Surrogate-model predictions

| Compound | Symmetry | System | Functional | Remark | Result |
|---|---|---|---|---|---|
| beta-Ga2O3 | C2/m | F on O's site next to interstitial Ni | ML-HSE06 | - | binding energy (positive if they attract) (F_O(+1) + Ni_i(+2) → F_O–Ni_i(+3)) -0.88 eV |
| cubic ZnSe | - | interstitial O immediately neighbouring Ni occupying one Zn site | ML-HSE06 | shallow levels aren't counted | transition level below conduction band (0/-1) 0.61 eV |